Neural-network predictions for materials that may not exist (not first-principles results).

Task: estimate the ML-r2SCAN+rVV10 with HSE06 band edges result for Co (0001) on a NaTaO3 (001) substrate.
Answer: Schottky barrier Φn 0.28 eV

Task: estimate the ML-r2SCAN+rVV10 with HSE06 band edges result for Rh (001) on a LaScO3 (010) substrate.
Answer: Schottky barrier Φn 3.37 eV